Machine-learning estimates for materials that may not exist:

We ran ML-r2SCAN on Cs$_{2}$ThMo$_{3}$O$_{12}$ in C2/c, no. 15 and found that its hole mass is 11.8 m_e.
When a-Si$_{28.6}$Mg$_{5.7}$Ca$_{1.4}$O$_{64.3}$ is calculated with ML-r2SCAN (remark: a learned potential made the glass), the static dielectric constant is 4.97.